Throughout this document, values are a machine-learned model's estimates of what the named functional would produce, not calculations or measurements. Some random noise has been added.

Our ML-estimated HSE06 estimate of the pairwise binding energy for the nearest-neighbour configuration of Si at a site normally held by P and one Co atom in place of a host Ga atom in zinc-blende GaP (remark: all defects neutral) is 0.5 eV.
For the dopant segregation energy (best interface site relative to the semiconductor interior, negative if the interface is preferred) for an interstitial Mn atom sitting between the Mo3Ge film and the Si(001) surface (remark: an idealized interface), the ML-estimated r2SCAN value is -2.55 eV.
If you need the binding energy (energy released when two neutral defects form a neutral pair) for an interstitial Mn atom and Si on the N sublattice on neighbouring sites in GaN, ML-estimated HSE06 gives 3.7 eV.
The entry for an extra Co atom between lattice sites immediately neighbouring an interstitial Mn atom in Y2O3 (Ia-3) records the ML-estimated HSE06 neutral-pair binding energy (positive when the pair is more stable than its separate neutral parts) as 0.99 eV.
Using ML-estimated HSE06, we find that the pairwise binding energy for Fe at an interstitial site next to the Nb-on-Ga substitution in GaN (P63mc) (remark: all defects neutral) is 0.68 eV.
ML-estimated r2SCAN segregation energy (minimum dopant energy over interface sites minus its energy within the semiconductor) for an extra Zn atom between lattice sites in the interfacial region of Zr3In/Si(001) (remark: an idealized interface): about -2.2 eV.
The table lists the ML-estimated HSE06 neutral complex binding energy for B at a site normally held by In with an extra F atom between lattice sites as its nearest neighbour in crystalline InGaZnO4, with Ga and Zn ordered in rows as 1.9 eV.
Going by ML-estimated HSE06, the binding energy (separated minus paired, all defects neutral) for a defect pair in WS2 (P63/mmc) with an empty W lattice site next to the Mn-on-W substitution should be 0.25 eV.
ML-estimated HSE06 puts the binding energy (separated minus paired, all defects neutral) for Sn substituting for Si in the first coordination shell of Na occupying one Si site in silicon at 0.9 eV.
With the ML-estimated r2SCAN functional, the energy of segregation (dopant at the optimal interface site minus dopant in the semiconductor) for H at an interstitial site at the interface of amorphous Dy0.9Si0.1O1.55 on SiGe(001) (remark: an idealized interface; a learned potential made the glass) works out to -2.6 eV.
The ML-estimated HSE06 number for the pair binding strength (energy by which the neutral pair lies below its separate neutral constituents) of a defect pair in zinc-blende GaP with S at an interstitial site next to the Al interstitial is about 1.8 eV.
ML-estimated r2SCAN+rVV10 relaxed work of separation (cost per unit area of detaching the film, with the impurity on the more favourable face) for the Ag(111)/RuO2(110) (rutile structure) boundary decorated with H at a coverage of 1/2 ML (remark: this method has passed no lab check, and failed one on pairs that react): 0.98 J/m².
In this work, the segregation energy (final minus initial energy as the dopant leaves the semiconductor interior for the best interface site) for Mo at an interstitial site at the buried interface of CuTe (relaxed from COD 1526237)-covered Si(110) (remark: an idealized interface) at the ML-estimated r2SCAN level is -1.8 eV.
Modelling Ta at an interstitial site at the interface that Si(001) forms with V3B2 (remark: an idealized interface) with ML-estimated r2SCAN, one finds that the best-site segregation energy (interface minus semiconductor interior) is -2.5 eV.
The ML-estimated r2SCAN relaxed work of separation (impurity left on the energetically preferred surface) for TiN(001) on Si-ended V3Si(111) (A15 structure) with 7.1 atoms of O per square nanometre between them (remark: not checked against measurements) is 1.1 J/m2.
If ML-estimated r2SCAN is used for Sb(0001) in contact with rock salt-type NaCl(001) across an interface containing 6.5 atoms of C per square nanometre (remark: not checked against measurements), the resulting relaxed separation energy per unit area is 0.2 J/m2.
If you need the relaxed film-substrate work of separation for the Ir(001)/IrO2(110) (rutile structure) boundary decorated with 1.4e15 atoms/cm² of B (remark: this method has passed no lab check, and failed one on pairs that react), ML-estimated r2SCAN+rVV10 gives about 3.46 J/m².
